Estimates, from a fitted model

For each compound: ML-estimated fundamental gap [electronvolts]; ML-estimated heat of formation [eV/atom]
RbHf0.37W1.63O6: 3.5 -2.5
thallium lead bismuth selenide Tl$_{0.03}$Pb$_{0.97}$Bi$_{2}$Se$_{4}$: 0.37 -0.36
ytterbium yttrium sulfide YbY$_{2}$S$_{4}$: 1.7 -2.4
TlZnSb0.75As0.25S3: 2.0 -0.53
niobium mercury oxide Nb$_{2}$HgO$_{4}$: 1.2 -2.3
Zn$_{0.8}$Cd$_{0.2}$CN$_{2}$: 3.8 -0.11
CrTe$_{3}$As: 0.23 -0.22
Na$_{0.3}$Li$_{2.7}$Fe$_{0.059}$SbO$_{4.089}$: 3.6 -2.1